Estimates from a network trained on simulations for possibly hypothetical materials

[ML-r²SCAN] Y2Pt2Sc (Immm): interband imaginary permittivity ε″ at 0.5 eV = 58
[ML-r²SCAN] Zr3O3N2 (Cm): mean vibrational frequency = 371 cm^-1
[ML-r²SCAN] Cu2Se2O5Cl2 (P-4), T = 300 K: 4ph percentage of the scattering rate of heat-carrying modes = 21.7
[ML-r²SCAN] ordered Ba1.5Sr1.5Mn2 (Amm2): resistivity × MFP, worst axis = 122 ×10⁻¹⁶ Ω m²